Estimated by a model fitted to DFT

{"formula": "romarchite (SnO)", "case": "complex of an extra, interstitial C atom and an extra, interstitial Cu atom", "xc": "surrogate HSE06", "binding energy associated with C_i(+2) + Cu_i(+1) → C_i–Cu_i(+3) [eV]": -0.11}
{"formula": "alpha-Al2O3", "sg": "R-3c", "case": "nearest-neighbour configuration of Sr at a site normally held by Al and the Ti-on-Al substitution", "xc": "ML-HSE06", "pair binding energy for a Fermi level at mid-gap [eV]": 0.8}
{"formula": "bixbyite Y2O3", "case": "Be_Y-In_Y pair", "xc": "ML-HSE06", "binding energy (positive if they attract) (Be_Y(-1) + In_Y(-2) → Be_Y–In_Y(-3)) [eV]": 0.05}
{"formula": "HfZrO4", "sg": "Pc", "case": "Sr occupying one Zr site in the first coordination shell of one Ta atom in place of a host Hf atom, an ordered alloy", "xc": "ML-predicted HSE06", "remark": "shallow levels aren't counted", "position of the -3/-4 level above the VBM [eV]": 5.36}
{"formula": "wurtzite AlN", "sg": "P63mc", "case": "Sb at a site normally held by Al adjacent to interstitial Cr", "xc": "ML-HSE06", "E_B (neutral) [eV]": 1.11}
{"formula": "rutile TiO2", "case": "vacancy of Ti next to interstitial Li", "xc": "estimated HSE06", "binding energy (attraction positive) for v_Ti(0) + Li_i(+1) → v_Ti–Li_i(+1) [eV]": 0.65}
{"formula": "rutile SnO2", "case": "magnesium replacing a tin atom beside potassium replacing a tin atom", "xc": "ML-HSE06", "binding energy of the complex formed via K_Sn(-1) + Mg_Sn(-1) → K_Sn–Mg_Sn(-2) [eV]": 1.54}
{"formula": "ZrSiO4", "sg": "I41/amd", "case": "Na interstitial adjacent to Sn occupying one Zr site", "xc": "surrogate HSE06", "binding energy of the complex formed via Sn_Zr(0) + Na_i(+1) → Sn_Zr–Na_i(+1) [eV]": 0.16}